Approximate values from a learned model for materials that may not exist (not calculations):

ML-r2SCAN+rVV10 with HSE06 band edges predicts that a rhombohedral HgIn(01$\bar{1}$2)/tetragonal BaTe$_2$(112) stack (remark: this method failed a lab check) has an electron injection barrier of 0.66 eV.

ML-r2SCAN gives Ni$_2$CuAs (Amm2) a ΔH$_f$ of -0.12 eV atom⁻¹.

ML-r2SCAN predicts that Y$_2$TmAl$_3$O$_9$ (P2$_1$/m) (at a temperature of 300 K) has a lattice contribution to thermal conductivity in the isotopically pure limit of 7.7 W/m-K.

ML-r2SCAN and r2SCAN+rVV10 predicts that Cs$_3$BeCl$_5$ (I4/mcm) has a static dielectric constant ε$_0$ of 5.93.

ML-r2SCAN+rVV10 predicts that the (01$\bar{1}$) surface of Rb$_3$SbO$_4$ (P$\bar{1}$) has an ionisation energy of 3.93 eV.

ML-r2SCAN predicts that Y8Hf7NbGe8 (P3) has a rigidity modulus of 60 GPa.

ML-r2SCAN+rVV10 gives amorphous WAlON (27.2 at.% W, 3.4 at.% Al, 34.7 at.% O and 34.7 at.% N) (remark: a learned potential made the glass) a ρ of 7.84 g/cm3.

ML-r2SCAN+rVV10 predicts that the Cu(110)–1L-α-In$_2$Se$_3$ (tetrahedral In down) interface has a work per unit area to rigidly separate the interface of 0.92 J m⁻².